However they are worded, all statements below give machine-learned estimates of the named method's results, not calculations or measurements. Some random noise has been added.

Evaluating the separation energy per unit area (after relaxation, impurity kept on the side that minimizes the energy) for an interface holding 9.2 atoms of P per square nanometre between Sn(100) and MoO2(-101) (tugarinovite structure) (remark: this method has passed no lab check, and failed one on pairs that react) with estimated r2SCAN+rVV10 gives 1.0 J/m2.
Note that the estimated HSE06 association energy (energy released on pairing, with all species neutral) for Pd at a site normally held by Ge in the first coordination shell of a substitutional Al atom in germanium is 0.4 eV.
The table lists the estimated r2SCAN+rVV10 relaxed work of separation (impurity left on the energetically preferred surface) for an interface holding 4.3e14 atoms/cm² of C between Cr(110) and fluorite-type SrF2(111) (remark: this method failed a lab check: a work of adhesion's change between two substrates) as 0.6 J/m².
With the estimated r2SCAN functional, the interfacial dopant segregation energy for the P-on-Si substitution sitting between the TiIr film and the Si(110) surface (remark: an idealized interface) works out to -1.0 eV.
Estimated HSE06 pairwise binding energy for the nearest-neighbour configuration of the Co interstitial and a single Au interstitial in bixbyite In2O3 (remark: all defects neutral): about 1.4 eV.
Estimated r2SCAN puts the segregation energy for an interstitial Ti atom at the interface between Mo3Si and Ge(110) (remark: an idealized interface) at -2.7 eV.
If estimated HSE06 is used for one Mo atom in place of a host Ga atom as a nearest neighbour of an extra Na atom between lattice sites in InGaAs2 (P-4m2) (remark: all defects neutral), the resulting defect-defect binding energy is 0.4 eV.
The value we adopt for the estimated r2SCAN+rVV10 work of separation (relaxed, with the impurity staying on whichever surface gives the lower energy) of Pd(111) in contact with Ta2C(01-12) (anti-CdI2 structure) across an interface containing Zr at 0.43 monolayer coverage (remark: this method has passed no lab check, and failed one on pairs that react) is 3.62 J/m².
Within the estimated HSE06 approximation, the pair binding energy (energy of the isolated neutral defects minus that of the neutral pair) for vanadium at an interstitial site in the first coordination shell of the Zn interstitial in cuprite Cu2O takes the value 1.4 eV.
For a system consisting of substitutional Pt on the Si site and the W_i defect on neighbouring sites in SiGe (F-43m) (remark: all defects neutral), the estimated HSE06 defect-pair binding energy is 1.40 eV.
For Si containing an extra Ta atom between lattice sites attached to a vacancy decorated with three Mg on adjacent substitutional sites, the trap binding energy (last interstitial only, all species neutral, positive if trapped) expected from estimated HSE06 is 2.69 eV.
Density functional theory with estimated r2SCAN puts the dopant segregation energy (positive if the dopant prefers the semiconductor interior to every interface site) for an interface between Mg (hcp) and Si(111) containing the Cl interstitial (remark: an idealized interface) at -5.0 eV.
Estimated HSE06 | a pair of adjacent defects in bulk 2H-MoS2 comprising Au at a site normally held by Mo and Sr substituting for Mo | binding energy (cost of moving the two defects far apart, all species neutral) | 0.57 eV
